Estimates, from a fitted model

compound | ML-estimated bulk modulus [GPa]
Cd(HSe)₂: 18
CoB₄AsH₂O₁₁: 61
Fe0.8Nb0.2: 170
MnSbRu (No. 189): 120
Cs₂Cd₃SnAs₄: 29
Na₂ZnSn (No. 225): 28
Cr₁.₅FeBi₀.₅O₄: 170
Y2Ge (I4/mcm): 70
KTe₂Tm: 31
Fe₁.₇₁Mg₀.₂₉SiO₄: 150
Li₉Yb₆Ge₂O₅: 62
GdVH₅CO₇: 60
PrGdBi₂O₆: 90
Nb₅Sn₄: 140
Fe₁₃N₂: 160
V₄CuS₈ (No. 216): 100
K₄Pr₃NbIr₂O₁₃: 100
Rb₂Be₃Ca₂F₁₂: 38
AlIO (No. 59): 33
lithium metahafnate (Li₂HfO₃): 100
Ba₀.₂₁MnO₃Sr₀.₇₉: 130
Ti₃Si₀.₁Ge₀.₉C₂: 190
W₂Pt₀.₀₁Al₀.₉₉C: 260
Ca3Mg2Cu3Ge7O22: 100
Rb₂Ni₂(SeO₄)₃: 37
BiI₁.₈Cl₁.₂: 14
CaGdGaO₄: 120
NdPdSbO₀.₉₆F₀.₀₄: 90
Pr₂C₂O₇: 90
Ni₀.₈₃₇Co₀.₀₉₃S: 110
Dy2Se3: 71
Mg₀.₃₅Ni₀.₆₅CO₃: 120